Surrogate-model predictions

estimated HSE06 run on diamond cubic Si [Fd-3m], Bi_Si substitutional defect as a nearest neighbour of one Na atom in an interstitial position (remark: shallow levels aren't counted) finished: +2/+1 level, VBM-referenced = 0.78 eV
estimated HSE06 run on alpha-Al2O3 [R-3c], substitutional Sr on the Al site adjacent to substitutional P on the O site (remark: shallow levels aren't counted) finished: transition level for +4/+2 relative to the VBM = 1.59 eV
ML-predicted HSE06 run on polar orthorhombic HfO2 [Pca21], Li on Hf's site next to interstitial C (remark: shallow levels aren't counted) finished: transition level above valence band (+3/+1) = 0.8 eV
surrogate HSE06 run on α-quartz SiO2, N_O-V_Si complex (remark: shallow levels aren't counted) finished: thermodynamic +1/0 level above the valence band = 2.85 eV